Estimates for ideal, clean interfaces

Crystal & Functional & Remark & Interfacial work of separation [J/m^2] \\
\hline
trigonal SrMg$_2$N$_2$ (10$\bar{1}$1) on top of α-Li$_2$O (111) & estimated r2SCAN+rVV10 & - & 0.61 \\
interface between RuAl (110) and Ca-terminated CaTiO$_3$ (010) & estimated r2SCAN+rVV10 & this method failed a lab check: a work of adhesion's change between two substrates & 1.08 \\
cubic YB$_6$ (110) on top of cubic TiN (100) & estimated r2SCAN+rVV10 & - & 2.04 \\
rhombohedral MgPSe$_3$ (0001) on top of hexagonal MoSe$_2$ (0001) & estimated r2SCAN+rVV10 & - & 0.26 \\
MgCu2-type YPt$_2$ (110) on top of cubic SiC$_2$N$_4$ (110) & estimated r2SCAN+rVV10 & this method failed a lab check: work of separation & 1.28 \\
hexagonal CdSe (10$\bar{1}$0) on top of monoclinic NdCuS$_2$ (001) & estimated r2SCAN+rVV10 & - & 0.63 \\
cubic TiW (100) [bcc (100)] on top of WC-type ZrTe (11$\bar{2}$0) & estimated r2SCAN+rVV10 & - & 2.37 \\
β-Co (111) on top of rock-salt NbN (100) & estimated r2SCAN+rVV10 & - & 2.87 \\
P-43m Cu3NbS4(100) on I-42m Cu2ZnGeSe4(001) & estimated r2SCAN+rVV10 & - & 1.04 \\
tetragonal NiF$_2$ (100) on top of trigonal HfS$_2$ (0001) & estimated r2SCAN+rVV10 & - & 0.28 \\
cubic FeSi (110) on top of t-HfO$_2$ (100) & estimated r2SCAN+rVV10 & - & 1.57 \\
R3m RbIO3(11-20) on P42/nmc HgI2(001) & estimated r2SCAN+rVV10 & - & 0.22 \\
hexagonal Hf (10$\bar{1}$1) on top of hexagonal C (0001) & estimated r2SCAN+rVV10 & - & 1.2 \\
interface between Pd (001) and TaN-terminated Ta$_2$N ($\bar{1}$2$\bar{1}$1) & estimated r2SCAN+rVV10 & this method has passed no lab check, and failed one on pairs that react & 4.61 \\
D0a Cu$_3$Al (100) on top of orthorhombic PdSi (101) & estimated r2SCAN+rVV10 & - & 2.64 \\
interface between Rh (001) and ScN (001) & estimated r2SCAN+rVV10 & this method failed its lab check & 2.55 \\